Output of a DFT surrogate for known or invented materials (not calculations).

With ML-r²SCAN, quasi-harmonic to first order, we obtain for orthorhombic NaFe2As2 [Pnma] a r2SCAN-calculated average linear thermal expansivity at T = 300 K of 18.9 ppm/K.
With ML-r2SCAN meta-GGA, we obtain for tetragonal V2Zn4Ni19B4As3 [P4/mbm] a ρ(300 K) of 57 μΩ cm.
With an ML model of the study of adsorption in HSE06 (starting from r²SCAN's structures), we obtain for the (11-3) surface of Gd2MgTaS6 [P21/c] a CO adsorption energy (HSE06) of -0.78 eV.
With ML-r²SCAN+rVV10 with HSE06 band edges, we obtain for P63/mmc Cr2AlC(0001) on Pnma Ca2GeO4(100) (remark: this method failed a lab check) an n-type SBH of 0.98 eV.
Calculations on a substitutional Sn impurity at the In site (SnIn) in tetragonal ordered AgIn0.5Ga0.5Te2 [I-4] with ML-DD-RSH-CAM (remark: further charges may be stable) yield an acceptor ionization energy (0/−) of 1.28 eV.
With ML-r²SCAN, quasi-harmonic to first order, we obtain for orthorhombic Ba2Sr7Ag5Pd2 [Pmm2] a r2SCAN-calculated average linear thermal expansivity at T = 300 K of 17.9 ppm/K.
Calculations on orthorhombic HfTaGa [Ima2] with ML-r2SCAN meta-GGA yield a plasma frequency ω_p of 3.35 eV.
Calculations on rhombohedral Zn3Pd2Pt3 [R-3m] with ML-r2SCAN meta-GGA yield an incompressibility of 190 GPa.